Zn7As in I4/mmm | ML-DFT-r2SCAN | unscreened plasma frequency: 8.01 eV
Ca9Zn3In6Ga2Ag5 in P-1 | ML-DFT-r2SCAN | unscreened plasma frequency: 2.92 eV
Mg2Rh3Al in No. 65 | ML-DFT-r2SCAN | unscreened plasma frequency: 6.24 eV
Ni8BC3 in No. 221 | ML-DFT-r2SCAN | plasma energy ħω_p (r2SCAN): 3.39 eV
Sc2SnGe in No. 194 | ML-DFT-r2SCAN | unscreened plasma frequency: 4.06 eV
YZn4 in P42nm | ML-DFT-r2SCAN | unscreened plasma frequency: 5.62 eV
Tb3CoSi6Ni2Ge3 in Cmmm | ML-DFT-r2SCAN | unscreened plasma frequency: 3.74 eV
Cs2TmGe6Pt10 in No. 3 | ML-DFT-r2SCAN | unscreened plasma frequency: 2.88 eV